Machine-learning estimates for real and hypothetical materials (not first-principles results):

Crystal  Space group  System  Functional  Result
Y3Zr6Si6B4Rh3  R32, no. 155  -  ML-DFT-r2SCAN  second-order elastic constant C12 99 GPa
Mg3Ag2Ti4  C2/m, no. 12  -  ML-DFT-r2SCAN  L* value 82.3
Ti3AuZn2  P4/mmm, no. 123  -  ML-DFT-r2SCAN  absorptance averaged over the solar spectrum in the opaque limit 42.4 %
P42/mnm MgF2(110) on P63/mmc MoTe2(0001)  -  -  ML-r²SCAN+rVV10  interfacial dipole 0.07 eV
V11Au11Se16S16  P-1  -  ML-vdW-DF-cx  magnetic moment 0.001 μB/atom
Y3N  R-3, no. 148  -  ML-DFT-r2SCAN  average volume per atom 24.7 A^3/atom
Ba3HgSb2O6  P-3m1, no. 164  -  ML-r²SCAN+U  Young's modulus 54 GPa
BaLaBiNiO6  P1, no. 1  evaluated at temperature T = 300 K  ML-r²SCAN+U  mode-heat-capacity-weighted average anharmonic linewidth as a percentage of frequency 3.29